According to an ML model of a dielectric-dependent hybrid+SOC, the interface of SrTiO3 with CaZr0.75Ti0.25O3, strained to Ba0.5Pb0.5Zr0.5Ge0.5O3 (001) (remark: this method failed a lab check) has a conduction band offset E_c(CaZr0.75Ti0.25O3) − E_c(SrTiO3) of 0.85 eV.
According to an ML model of a dielectric-dependent hybrid+SOC, LaGaO3/LaAl0.5Sc0.5O3 on SrSnO3(001) (remark: this method failed a lab check) has a conduction band offset E_c(LaAl0.5Sc0.5O3) − E_c(LaGaO3) of 0.81 eV.
According to an ML model of a dielectric-dependent hybrid+SOC, SrHfO3/LaSc0.75In0.25O3 on BiInO3(001) (remark: this method failed a lab check) has a conduction band offset E_c(LaSc0.75In0.25O3) − E_c(SrHfO3) of 0.37 eV.
According to an ML model of a dielectric-dependent hybrid+SOC, the interface of PbTiO3 with KNbO3, strained to CaTiO3 (001) (remark: this method failed a lab check) has a conduction band offset E_c(KNbO3) − E_c(PbTiO3) of -0.59 eV.
According to an ML model of a dielectric-dependent hybrid+SOC, PbTiO3/YAl0.5Sc0.5O3 on NaNbO3(001) (remark: this method failed a lab check) has a conduction band offset E_c(YAl0.5Sc0.5O3) − E_c(PbTiO3) of 3.21 eV.
According to an ML model of a dielectric-dependent hybrid+SOC, LaAl0.5Sc0.5O3/SrSnO3 on Ba0.5Pb0.5Zr0.5Ge0.5O3(001) (remark: this method failed a lab check) has a conduction band offset E_c(SrSnO3) − E_c(LaAl0.5Sc0.5O3) of -2.65 eV.
According to an ML model of a dielectric-dependent hybrid+SOC, the interface of PbTiO3 with LaInO3, strained to NaNbO3 (001) (remark: this method failed a lab check) has a conduction band offset E_c(LaInO3) − E_c(PbTiO3) of 1.72 eV.
According to an ML model of a dielectric-dependent hybrid+SOC, β-In0.25Ga1.75O3/β-Al0.5In0.5GaO3 on β-Al1.25Ga0.75O3(−201) (remark: this method failed a lab check) has a conduction band offset E_c(β-Al0.5In0.5GaO3) − E_c(β-In0.25Ga1.75O3) of 0.11 eV.
According to an ML model of a dielectric-dependent hybrid+SOC, the interface of Sr0.5Pb0.5TiO3 with PbTiO3, strained to Ba0.5Ca0.5HfO3 (001) (remark: this method failed a lab check) has a conduction band offset E_c(PbTiO3) − E_c(Sr0.5Pb0.5TiO3) of -0.11 eV.
At the ML model of a dielectric-dependent hybrid+SOC level, KTaO3/Ca0.5Pb0.5SnO3 on PrScO3(001) (remark: this method failed a lab check) shows a conduction band offset E_c(Ca0.5Pb0.5SnO3) − E_c(KTaO3) of 0.29 eV.
According to an ML model of a dielectric-dependent hybrid+SOC, β-Al0.25In0.25Ga1.5O3/β-AlGaO3 on β-In0.5Ga1.5O3(010) (remark: this method failed a lab check) has a conduction band offset E_c(β-AlGaO3) − E_c(β-Al0.25In0.25Ga1.5O3) of 0.92 eV.
According to an ML model of a dielectric-dependent hybrid+SOC, the interface of LaInO3 with Ba0.5Sr0.5HfO3, strained to KTaO3 (001) (remark: this method failed a lab check) has a conduction band offset E_c(Ba0.5Sr0.5HfO3) − E_c(LaInO3) of 0.37 eV.